{"compound": "bilayer GeP2S6", "method": "ML-r2SCAN+rVV10", "remark": "this method failed a lab check", "work of separation [J/m²]": 0.26}
{"compound": "CaCu3Cl2(OH)6 homobilayer", "method": "ML-r2SCAN+rVV10", "remark": "this method failed a lab check", "work of separation [J/m²]": 0.73}
{"compound": "CoGeTe3 homobilayer", "method": "ML-r2SCAN+rVV10", "remark": "this method failed a lab check", "work of separation [J/m²]": 0.34}
{"compound": "YTe3 homobilayer", "method": "ML-r2SCAN+rVV10", "remark": "this method failed a lab check", "work of separation [J/m²]": 0.38}
{"compound": "Cu3Se2O6Cl2 homobilayer", "method": "ML-r2SCAN+rVV10", "remark": "this method failed a lab check", "work of separation [J/m²]": 0.27}
{"compound": "MnI2 homobilayer", "method": "ML-r2SCAN+rVV10", "remark": "this method failed a lab check", "work of separation [J/m²]": 0.20}
{"compound": "bilayer CrCu2S4", "method": "ML-r2SCAN+rVV10", "remark": "this method failed a lab check", "work of separation [J/m²]": 0.32}
{"compound": "CrMgP2Se6 homobilayer", "method": "ML-r2SCAN+rVV10", "remark": "this method failed a lab check", "work of separation [J/m²]": 0.25}
{"compound": "TaNiTe2 homobilayer", "method": "ML-r2SCAN+rVV10", "remark": "this method failed a lab check", "work of separation [J/m²]": 0.37}
{"compound": "Mn2Ga2S5 homobilayer", "method": "ML-r2SCAN+rVV10", "remark": "this method failed a lab check", "work of separation [J/m²]": 0.27}
{"compound": "LaOI homobilayer", "method": "ML-r2SCAN+rVV10", "remark": "this method failed a lab check", "work of separation [J/m²]": 0.26}
{"compound": "bilayer SbFeSe3", "method": "ML-r2SCAN+rVV10", "remark": "this method failed a lab check", "work of separation [J/m²]": 0.32}